{"compound": "Cu2CdGeTe2Se2", "space_group": "C2, #5", "system": "cadmium vacancy, under the most favorable growth conditions for the defect", "method": "ML-r2SCAN+rVV10 with HSE06 band edges", "remark": "further charges may be stable", "energy of defect formation with the Fermi level at the gap centre [eV]": 0.8}
{"compound": "Al (aluminum)", "system": "germanium dissolved at low concentration", "method": "ML-r²SCAN", "solution energy relative to the elemental solute [eV]": 0.7}
{"compound": "MgSr5Cl12", "space_group": "C2/m, #12", "method": "ML-r2SCAN+U+rVV10", "formation energy per atom [eV/atom]": -2.7}
{"compound": "Be3Si2Hg3Te3I14", "space_group": "P1", "method": "ML-r²SCAN", "estimated band gap [eV]": 2.1}
{"compound": "CsGdO2(100) surface", "space_group": "I41/amd, #141", "system": "from the bulk band edges", "method": "ML-HSE", "valence band maximum below the vacuum level [eV]": 3.9}
{"compound": "ErGa3/AlGaN2(0001) contact", "method": "ML-r2SCAN with HSE06 band edges", "remark": "this method failed a lab check; 4f levels left out", "Schottky barrier to the conduction band [eV]": 1.5}
{"compound": "Zr2Ni/diamond(110) contact", "method": "ML-r2SCAN with HSE06 band edges", "remark": "this method failed a lab check", "Schottky barrier to the conduction band [eV]": 4.4}
{"compound": "PtSn4/ZnO(000-1) contact", "method": "ML-r2SCAN with HSE06 band edges", "remark": "this method failed a lab check", "Schottky barrier to the conduction band [eV]": 0.2}
{"compound": "iridium in aluminum at 700 K", "method": "ML-r²SCAN", "free energy of grain boundary segregation [eV]": -0.6}
{"compound": "Cd3MgS4", "space_group": "Pmn21", "method": "ML-r²SCAN", "remark": "without LO-TO splitting", "top zone-centre optical mode [cm^-1]": 342}
{"compound": "Pa2TeSe3S2", "space_group": "C2", "method": "ML-r2SCAN+rVV10", "shear modulus [GPa]": 23}
{"compound": "Zr–N glass (59 at.% Zr and 41 at.% N)", "method": "ML-r²SCAN", "remark": "a learned potential made the glass", "ΔEf [eV/atom]": -1.3}
{"compound": "Hf4Al4V5C4(100) surface", "space_group": "Imm2, #44", "method": "ML-r²SCAN", "surface energy γ [J/m²]": 2.3}
{"compound": "YGa3O4", "space_group": "Pm-3n, #223", "method": "ML-GGA-PBEsol", "shear modulus [GPa]": 36}
{"compound": "film of L12 Ni3Si(100) on hexagonal BaAgSb(10-10)", "method": "ML-r2SCAN+rVV10 with HSE06 band edges", "remark": "this method failed a lab check", "Schottky barrier to the conduction band [eV]": 0.6}
{"compound": "Ti2MnHg2", "space_group": "I4/mmm, #139", "method": "ML-r²SCAN", "shear modulus [GPa]": 34}
{"compound": "aluminum barium lithium oxide glass (Ba/(Al+Ba+Li) = 0.22, Li/(Al+Ba+Li) = 0.16)", "method": "ML-r2SCAN+rVV10", "remark": "a learned potential made the glass", "mass density (ρ) [g/cm^3]": 3.6}
{"compound": "SrSb2O6", "space_group": "P321", "method": "ML-r2SCAN+U", "conduction-band effective mass [mₑ]": 0.4}
{"compound": "Cu3Si4Ni2Sn4Pt3", "space_group": "P1", "system": "(010) surface", "method": "ML-RPBE", "ΔE_ads(CO) at the RPBE level [eV]": -0.6}
{"compound": "CuCr2Te4(111) surface", "space_group": "Fd-3m, #227", "method": "ML-RPBE", "ΔE_ads(OH) at the RPBE level [eV]": -0.3}
{"compound": "CaHfO3 (calcium hafnate)", "space_group": "Pnma, #62", "system": "(210)-oriented surface, from the bulk band edges", "method": "ML-r²SCAN", "valence band maximum below the vacuum level [eV]": 6.5}
{"compound": "Ca2CuO3", "space_group": "Immm", "system": "Ca and Cu on each other's sites, charge: 0", "method": "ML-r²SCAN", "formation energy of a close antisite pair [eV]": 3.5}
{"compound": "Al–Si glass (48 at.% Al and 52 at.% Si, ρ = 2.335 g/cm³)", "method": "ML-r2SCAN+rVV10", "remark": "a learned potential made the glass", "Young's modulus [GPa]": 106}
{"compound": "NiO2 (nickel dioxide)", "space_group": "Pnma, #62", "system": "vacancy-mediated oxygen self-diffusion, path: the easiest", "method": "ML-r2SCAN+U on a learned potential's paths", "E_mig [eV]": 1.9}
{"compound": "Sc4NiIn12", "space_group": "Im-3m, #229", "method": "ML-r²SCAN", "electron-phonon resistivity at 300 K [μΩ·cm]": 31}
{"compound": "FeTi2TeO6", "space_group": "Pna21, #33", "system": "at T = 300 K", "method": "ML-r2SCAN+U", "lattice thermal conductivity without isotope scattering [W/m·K]": 3.2}
{"compound": "ferroelectric orthorhombic hafnium oxide", "system": "niobium substitutional on hafnium", "method": "ML-r2SCAN with HSE06 band edges", "remark": "further charges may be stable", "(−1/0) CTL above the VBM [eV]": 4.2}
{"compound": "Y4PtSeS2", "space_group": "P2/m, #10", "method": "ML-r²SCAN", "bulk modulus B0 [GPa]": 83}
{"compound": "In–As–Te glass (4 at.% In, 32 at.% As and 64 at.% Te)", "method": "ML-r2SCAN+rVV10", "remark": "a learned potential made the glass", "mass density (ρ) [g/cm^3]": 5.5}
{"compound": "trigonal Sb2Te(0001)/cubic SrPd2(111)", "method": "ML-r2SCAN+rVV10", "remark": "this method failed a lab check", "work of separation [J/m²]": 1.6}
{"compound": "calcium-ferrite-type CaCo2O4", "system": "nickel substitutional on cobalt", "method": "ML-r2SCAN with HSE06 band edges", "remark": "further charges may be stable", "(−1/0) CTL above the VBM [eV]": 1.8}
{"compound": "Cs4TeSeF12", "space_group": "Fm-3m", "system": "F on Cs's site", "method": "ML-HSE", "remark": "further charges may be stable", "(−1/0) CTL above the VBM [eV]": 2.7}